Estimates for ideal, clean interfaces

ML-predicted r2SCAN+rVV10 predicts that the hexagonal yttrium disilicide (112̄0)/tetragonal zinc thiogallate (100) interface (remark: this method failed a lab check: work of separation) has a work of separation of 0.52 J/m². ML-predicted r2SCAN+rVV10 predicts that the cubic lead titanate (100)/cubic rubidium oxide (110) interface has a work of separation of 1.68 J/m². ML-predicted r2SCAN+rVV10 predicts that the cubic ScPd₃(110)/cubic lanthanum(111) interface has a work of separation of 3.62 J/m². ML-predicted r2SCAN+rVV10 gives rhenium(0001) on top of tetragonal zirconia-structured zirconia(001) (remark: this method failed a lab check: a work of adhesion's change between two substrates) a work of separation of 1.51 J/m². ML-predicted r2SCAN+rVV10 gives the orthorhombic iron carbide (010)/cubic platinum(110) interface a work of separation of 5.23 J/m². ML-predicted r2SCAN+rVV10 predicts that Im-3m Cr(110) on P4/mbm Hf3Ge2(100) has a work of separation of 3.37 J/m². ML-predicted r2SCAN+rVV10 gives nickel(111) on top of ditantalum silicide (101) (remark: this method has passed no lab check, and failed one on pairs that react) a work of separation of 4.44 J/m². ML-predicted r2SCAN+rVV10 predicts that the hexagonal Ca₅P₃O₁₂F(0001)/cubic indium antimonide (111)A interface has a work of separation of 0.6 J/m². ML-predicted r2SCAN+rVV10 gives the hexagonal aluminum diboride (101̄1)/trigonal Ti₆O(0001) interface a work of separation of 4.68 J/m². ML-predicted r2SCAN+rVV10 gives the cubic HoTl(100)/tetragonal Si₃Ge(112) [diamond structure (110)] interface (remark: this method failed a lab check: work of separation) a work of separation of 3.06 J/m². ML-predicted r2SCAN+rVV10 predicts that the tetragonal OsAl₂(001)/cubic cesium hexachloroplatinate (100) interface has a work of separation of 0.29 J/m². ML-predicted r2SCAN+rVV10 predicts that the hexagonal molybdenum mononitride (101̄1)/orthorhombic Y₃Ge₄(001) interface has a work of separation of 3.05 J/m². ML-predicted r2SCAN+rVV10 gives I-42m Zr3GeO8(101) on Pm-3m KHgF3(110) a work of separation of 1.77 J/m². ML-predicted r2SCAN+rVV10 predicts that the tetragonal diplatinum silicide (101)/cubic potassium oxide (110) interface (remark: this method failed a lab check: work of separation) has a work of separation of 1.26 J/m². ML-predicted r2SCAN+rVV10 gives the tetragonal titanium hydride (101)/cubic LaRu₂(111) interface a work of separation of 1.96 J/m². ML-predicted r2SCAN+rVV10 predicts that the hexagonal niobium gallium carbide (0001)/orthorhombic SrCaSi(001) interface (remark: this method failed a lab check: work of separation) has a work of separation of 2.1 J/m². ML-predicted r2SCAN+rVV10 predicts that the tetragonal CaGeN₂(001)/tetragonal barium tungstate (001) interface has a work of separation of 1.2 J/m². ML-predicted r2SCAN+rVV10 predicts that the orthorhombic hafnium monosilicide (210)/silica(001) [P4₃2₁2] interface (remark: this method failed a lab check: work of separation) has a work of separation of 2.29 J/m². ML-predicted r2SCAN+rVV10 gives the tetragonal Zr₅Te₄(110)/hexagonal Pd₂Ge(101̄0) interface a work of separation of 1.75 J/m². ML-predicted r2SCAN+rVV10 predicts that Pd(111) on VSi-ended V3Si(001) (A15 structure) (remark: this method has passed no lab check, and failed one on pairs that react) has a work of separation of 4.95 J/m². ML-predicted r2SCAN+rVV10 gives the hexagonal tungsten carbide (101̄0)/orthorhombic BaCu₄S₃(010) interface (remark: this method failed a lab check: work of separation) a work of separation of 0.88 J/m². ML-predicted r2SCAN+rVV10 predicts that the cubic palladium(111)/orthorhombic Cu₂MgSiS₄(010) interface (remark: this method failed a lab check: work of separation) has a work of separation of 1.42 J/m². ML-predicted r2SCAN+rVV10 predicts that iridium(111) on top of beryllium aluminate (101) (remark: this method failed a lab check: a work of adhesion's change between two substrates) has a work of separation of 1.27 J/m². ML-predicted r2SCAN+rVV10 predicts that I41/amd WB(001) on Cmcm TaB(111) has a work of separation of 4.9 J/m². ML-predicted r2SCAN+rVV10 predicts that the orthorhombic nickel germanide (001)/orthorhombic copper germanide (001) interface has a work of separation of 2.29 J/m². ML-predicted r2SCAN+rVV10 gives P4/mmm TaRu(110) on P6/mmm SrAg5(10-10) a work of separation of 2.64 J/m². ML-predicted r2SCAN+rVV10 gives the cubic gold(111)/tetragonal NbIr(110) interface a work of separation of 3.5 J/m². ML-predicted r2SCAN+rVV10 gives titanium(0001) on top of vanadium pentoxide (001) (remark: this method failed a lab check: a work of adhesion's change between two substrates) a work of separation of 4.78 J/m². ML-predicted r2SCAN+rVV10 gives the cubic PrPt₂(100)/tetragonal titanium aluminide (101) interface a work of separation of 3.34 J/m². ML-predicted r2SCAN+rVV10 predicts that the cubic platinum(110)/cubic tetrairon nitride (110) interface has a work of separation of 6.47 J/m². ML-predicted r2SCAN+rVV10 gives the cubic lead titanate (110)/cubic ScPtSb(110) interface a work of separation of 1.46 J/m². ML-predicted r2SCAN+rVV10 predicts that the hexagonal trititanium aluminide (101̄0)/cubic tantalum(110) interface has a work of separation of 4.24 J/m².